Surrogate-model predictions for materials that may not exist (not first-principles results)

BaSe3O7 (P21/c) by ML-DFT-r2SCAN => highest polar LO phonon frequency 890 1/cm
Ag3TaS4 (P-43m) by ML-r2SCAN+rVV10 and r2SCAN => highest polar LO phonon frequency 382 1/cm
RbBH6 (P-1) by ML-DFT-r2SCAN => highest polar LO phonon frequency 2660 1/cm
BaCa2AsPO8 (P1) by ML-DFT-r2SCAN => highest polar LO phonon frequency 1091 1/cm
Sn3SO6 (C2/c) by ML-r2SCAN and r2SCAN+rVV10 => highest polar LO phonon frequency 1088 1/cm
ZnScGaSe3S (P1) by ML-r2SCAN and r2SCAN+rVV10 => highest polar LO phonon frequency 375 1/cm
Ba3Ti3BeCd2Te12 (R-3) by ML-DFT-r2SCAN => highest polar LO phonon frequency 404 1/cm
Al2HfSe5 (P63mc) by ML-DFT-r2SCAN => highest polar LO phonon frequency 447 1/cm
Ba2ZnGe2SeS6 (P-421m) by ML-DFT-r2SCAN => highest polar LO phonon frequency 425 1/cm
Sr4As2O (I4/mmm) by ML-DFT-r2SCAN => highest polar LO phonon frequency 404 1/cm
Sr2SnWO6 (C2/m) by ML-r2SCAN+U and HSE06 => highest polar LO phonon frequency 747 1/cm
BaBAsS4 (Pnma) by ML-r2SCAN+rVV10 and r2SCAN => highest polar LO phonon frequency 921 1/cm
IrAsP (P213) by ML-DFT-r2SCAN => highest polar LO phonon frequency 409 1/cm
Cs3AlS3 (P21/c) by ML-DFT-r2SCAN => highest polar LO phonon frequency 473 1/cm
LuSbO4 (Cmmm) by ML-DFT-r2SCAN => highest polar LO phonon frequency 782 1/cm
Zr2FeSb2 (P63mc) by ML-r2SCAN+rVV10 and r2SCAN => highest polar LO phonon frequency 274 1/cm
CuSn5AuSe5 (Amm2) by ML-r2SCAN and r2SCAN+rVV10 => highest polar LO phonon frequency 199 1/cm
GaB4As5 (C2) by ML-r2SCAN+rVV10 and r2SCAN => highest polar LO phonon frequency 748 1/cm
Sr3InAlO6 (R-3c) by ML-DFT-r2SCAN => highest polar LO phonon frequency 645 1/cm
ReWO2F8 (P21/c) by ML-r2SCAN+rVV10 and r2SCAN => highest polar LO phonon frequency 1067 1/cm
Ni(BrO3)2 (nickel bromate) (P21) by ML-r2SCAN+U and HSE06 => highest polar LO phonon frequency 881 1/cm
SrLaAsSe (R3m) by ML-r2SCAN+rVV10 and r2SCAN => highest polar LO phonon frequency 211 1/cm
ZrZn2SiO6 (Pnma) by ML-DFT-r2SCAN => highest polar LO phonon frequency 1030 1/cm
Ba3Mn2O7 (I4/mmm) by ML-r2SCAN+U and PBEsol+U => highest polar LO phonon frequency 616 1/cm
LiRbHVO3 (P1) by ML-r2SCAN+rVV10 and r2SCAN => highest polar LO phonon frequency 1998 1/cm
Mg3Te4O11 (P-1) by ML-DFT-r2SCAN => highest polar LO phonon frequency 824 1/cm
BaSc2S4 (Pmmn) by ML-r2SCAN and HSE06 => highest polar LO phonon frequency 392 1/cm
Cs3LaBi2Se10 (P-1) by ML-r2SCAN and r2SCAN+rVV10 => highest polar LO phonon frequency 247 1/cm
Be3ZnNi2C12N12 (P21) by ML-r2SCAN+rVV10 and HSE06 => highest polar LO phonon frequency 2344 1/cm
Ni2AlO2(BO3) (Pbam) by ML-r2SCAN+U and HSE06 => highest polar LO phonon frequency 1406 1/cm
Cu2NiVS4 (P-42m) by ML-r2SCAN+U and HSE06 => highest polar LO phonon frequency 461 1/cm
Ca3ZnZrO6 (R-3c) by ML-r2SCAN+U and HSE06 => highest polar LO phonon frequency 673 1/cm